Learned estimates of DFT results (not simulated directly).

NiAl(110) on PdSi(111) (MnP structure)
functional: ML-r²SCAN+rVV10
remark: this method failed a lab check
work of separation: 2.68 J/m²

copper(111)/PdCoO₂(011̄2) (delafossite structure)
functional: ML-r²SCAN+rVV10
remark: this method failed a lab check
work of separation: 2.11 J/m²

rhodium(001)/silicon carbide (110) (zinc blende structure)
functional: ML-r²SCAN+rVV10
remark: this method failed a lab check
work of separation: 4.30 J/m²

yttrium(0001)/B-terminated titanium diboride (0001) (aluminium diboride structure)
functional: ML-r²SCAN+rVV10
remark: this method failed a lab check
work of separation: 5.31 J/m²

Mg(0001) on MoSi2(101) (molybdenum disilicide structure)
functional: ML-r²SCAN+rVV10
remark: this method failed a lab check
work of separation: 2.15 J/m²

Ca(111) on La2O3(0001) (A-type sesquioxide structure)
functional: ML-r²SCAN+rVV10
remark: this method failed a lab check
work of separation: 0.86 J/m²

Ni(001) on TiSi-ended Ti5Si3(0001) (Mn5Si3 structure)
functional: ML-r²SCAN+rVV10
remark: this method failed a lab check
work of separation: 4.57 J/m²

gold(111)/yttrium orthosilicate (001) (X2 oxyorthosilicate structure)
functional: ML-r²SCAN+rVV10
remark: this method failed a lab check
work of separation: 0.77 J/m²